A fitted model's guesses for materials that may not exist (not first-principles results):

ML-r²SCAN+rVV10 run on Ag2Mo2Nb2O12Zr in Ccc2, no. 37 finished: isotopically pure average lattice thermal conductivity at room temperature (r2SCAN, BTE) = 2.31 W/mK
ML-r2SCAN meta-GGA run on SrZnSiO4·H2O in Cc finished: isotopically pure average lattice thermal conductivity at room temperature (r2SCAN, BTE) = 3.00 W/mK
ML-r2SCAN meta-GGA run on Cs2Lu2(SeO3)(TeO3)Cl4 in P21/m, temperature: 300 finished: isotopically pure average lattice thermal conductivity at room temperature (r2SCAN, BTE) = 0.51 W/mK
ML-r²SCAN+U run on Al4As2Cu3O18SmV in P-1, no. 2, T = 300 K finished: isotopically pure lattice thermal conductivity = 6.8 W/mK
ML-r²SCAN+rVV10 run on ordered In0.125Al0.875As in F-43m, no. 216 finished: isotopically pure average lattice thermal conductivity at room temperature (r2SCAN, BTE) = 38 W/mK
ML-r2SCAN meta-GGA run on Ba2N2O2W in I-4, no. 82, temperature: 300 finished: isotopically pure average lattice thermal conductivity at room temperature (r2SCAN, BTE) = 2.47 W/mK
ML-r2SCAN meta-GGA run on C8H5CrNO3 in P21/c, no. 14, T = 300 K finished: isotopically pure lattice thermal conductivity = 1.69 W/mK
ML-r2SCAN meta-GGA run on Lu4BHO7 in P1 finished: isotopically pure average lattice thermal conductivity at room temperature (r2SCAN, BTE) = 3.4 W/mK
ML-r2SCAN meta-GGA run on barium cadmium gallium oxide BaCdGa4O8 in Imm2, no. 44 finished: isotopically pure average lattice thermal conductivity at room temperature (r2SCAN, BTE) = 2.19 W/mK
ML-r2SCAN meta-GGA run on Ba6Cu6Mn3Pb3S32Sb2Sn6 in R3, no. 146 finished: isotopically pure average lattice thermal conductivity at room temperature (r2SCAN, BTE) = 0.51 W/mK
ML-r2SCAN meta-GGA run on CCaO3 in Pnma, no. 62, T = 300 K finished: isotopically pure lattice thermal conductivity = 2.67 W/mK
ML-r2SCAN meta-GGA run on AmN2O2Si2 in P1, no. 1, temperature: 300 finished: isotopically pure average lattice thermal conductivity at room temperature (r2SCAN, BTE) = 5.3 W/mK